Neural-network predictions for materials that may not exist (not calculations):

| Formula | Space group | Method | Valence-band hole effective mass within the ab plane [mₑ] |
|---|---|---|---|
| La7ZrCoBr13Cl2 | No. 148 | ML-r²SCAN+rVV10 | 5.5 |
| SnCa2Br6 | No. 164 | ML-r²SCAN+rVV10 | 2.11 |
| YBiOSe2 | No. 129 | ML-r²SCAN+rVV10 | 0.133 |
| AgMn2GaSe4 | No. 121 | ML-r²SCAN+rVV10 | 2.10 |
| Li7PuO6 | R3 | ML-DFT-r2SCAN | 17.3 |
| SrRuTeO6 | No. 149 | ML-DFT-r2SCAN | 2.72 |
| La3Al5PdO14 | No. 150 | ML-DFT-r2SCAN | 8.6 |
| TaTi3FeSn3O16 | No. 119 | ML-r²SCAN+U | 2.48 |
| Ba2PtO4 | R32 | ML-r²SCAN+U | 6.5 |
| Rb2TaTeBr5 | I4mm | ML-r²SCAN+rVV10 | 1.45 |
| BeAl4As4Se | No. 160 | ML-DFT-r2SCAN | 0.49 |
| In2(TeO3)3 | No. 176 | ML-DFT-r2SCAN | 13.9 |
| C10H6Br4Cl2AuO2 | P-4b2 | ML-r²SCAN+rVV10 | 6.8 |
| AmB12H12 | No. 159 | ML-DFT-r2SCAN | 22.6 |
| CsNdS4 | No. 125 | ML-r²SCAN+rVV10 | 0.38 |
| KSnP | P63mc | ML-r²SCAN+rVV10 | 1.57 |
| MgAl3SbO8 | No. 166 | ML-DFT-r2SCAN | 3.2 |
| SrNi(SeO4)2 | No. 148 | ML-r²SCAN+U | 3.4 |
| Al2Si2O7 | P-31m | ML-r²SCAN+U | 4.5 |
| Mg3SbN | P4/mbm | ML-DFT-r2SCAN | 0.42 |
| Cs4TiTe4 | No. 121 | ML-r²SCAN+rVV10 | 2.91 |
| Ruddlesden–Popper Gd2Ti2O5S2 | - | ML-DFT-r2SCAN | 0.49 |
| ZnNiPdF6 | No. 163 | ML-r²SCAN+U | 6.2 |
| MgF2 | No. 137 | ML-DFT-r2SCAN | 5.4 |